Rough figures, taken from calculations and perturbed at random.

Based on approximate HSE06 hybrid DFT, the partitioning energy (bulk Ge minus bulk Si) for Mg in place of Ge or Si at the interface of Ge on Si(110) (1.59×10¹⁴ per cm²) is estimated at -1.0 eV.
Approximate r2SCAN+rVV10 interfacial work of separation for C2/c BiVO4(010) on Pnma GeSe(001): 0.25 J/m^2.
Approximate HSE06 hybrid DFT pairing energy (neutral defects, positive means attraction) for a Ga–Hf defect pair (Ga_Al–Hf_Al) in 2H-AlN: about -0.07 eV.
The pairing energy ((N_O-Ta_Hf)^5+ from N_O^4+ + Ta_Hf^+, positive means attraction) that approximate HSE06 hybrid DFT assigns to N on O's site next to Ta on Hf's site in monoclinic HfO2 (P21/c) (remark: the host may rearrange around N_O–Ta_Hf(+5)) is about -0.84 eV.
Using approximate r2SCAN meta-GGA, we find that the upper-bound estimate of the three-dimensional migration energy barrier for migration of the Ta_Sn–Va_Sn pair in O2Sn (P42/mnm, rutile, -3 charge state) is 4.78 eV.
According to approximate HSE06 hybrid DFT, the pairing energy (neutral defects, positive means attraction) for Hf on Si's site next to a vacancy of N in beta-Si3N4 (P63/m) equals about 2.47 eV.
Checked the approximate HSE06 hybrid DFT solute segregation energy ΔE_seg referenced to a bulk-like site in Ge for silicon occupying the germanium site at the interface of GaAs grown on (001)-oriented germanium (1.55·10¹⁴ at./cm²) and got -0.1 eV.
The approximate HSE06 hybrid DFT prediction for the pairing energy (neutral defects, positive means attraction) of B on Si's site next to interstitial O in 4H-SiC (P63mc) (remark: B_Si–O_i can rearrange into a lower defect) is about 1.87 eV.
Entry for a Σ27(115) grain boundary in Cu with substitutional S at the loose site (2-fold supercell): approximate r2SCAN (Ansatz, on a learned potential's structure, coarse mesh) E_seg per defect = about -0.63 eV.
With approximate HSE06 hybrid DFT, the pairing energy (EF at midgap, positive means attraction) for a N–vacancy defect pair (N_O–Va_Cu) in cuprite (Cu2O) is -0.4 eV.
If you need the pairing energy (neutral defects, positive means attraction) for Si on Ga's site next to Zr on Ga's site in β-Ga2O3 (C2/m), approximate HSE06 hybrid DFT gives about -0.06 eV.
As for an Y–Cu defect pair (Y_Hf–Cu_i) in monoclinic HfO2 (remark: the host may rearrange around Y_Hf(+1)), the pairing energy (Fermi level at the host's own trapped hole's level, positive means attraction) with approximate HSE06 hybrid DFT comes out at about 0.32 eV.
We consider an O–H defect pair (O_C–H_i) in 4H-CSi, for which the approximate HSE06 hybrid DFT metastable (3+/2+) charge transition level above the VBM is about 1.3 eV.
Note on Pm-3m RbHgF3(100) on Fm-3m NaI(100): interfacial work of separation with approximate r2SCAN+rVV10 is 0.72 J/m^2.
The short answer is that the approximate PBE0 (+/-) charge transition level above the VBM for B on Al's site next to S on N's site in wurtzite AlN (P63mc) is about 5.5 eV.
If approximate HSE06 hybrid DFT is used for Al replacing Ge or Si at the interface between Si0.5Ge0.5 and the Si(001) substrate (1.69·10¹⁴ at./cm²) (remark: the alloy is an ordered stand-in), the resulting partitioning energy (bulk Si0.5Ge0.5 minus bulk Si) is about -0.35 eV.
The entry for monolayer Bi2Se3 stacked on monolayer InSe (remark: this method failed a lab check: barrier for holes) records the approximate r2SCAN+rVV10 with HSE06 band edges ΔEv (InSe relative to Bi2Se3) as about -0.01 eV.
Within approximate r2SCAN+rVV10 with HSE06 band edges, the ΔEc (PtS2 relative to MoSTe) for PtS2 on MoSTe comes to -1.22 eV.
